{"compound": "Zn₂Zr₃Ga", "space_group": "No. 115", "method": "ML-r²SCAN", "bulk modulus [GPa]": 109}
{"compound": "Mg4Ge2S5", "space_group": "P-1", "system": "neutral S vacancy, S-rich", "method": "ML-r2SCAN+rVV10", "formation energy [eV]": 3.47}
{"compound": "MnScInS₄", "space_group": "No. 12", "method": "ML-r²SCAN", "estimated band gap [eV]": 0.79}
{"compound": "amorphous Fe67Zr20Ge13", "method": "ML-r²SCAN", "remark": "a learned potential made the glass", "formation energy [eV/atom]": -0.04}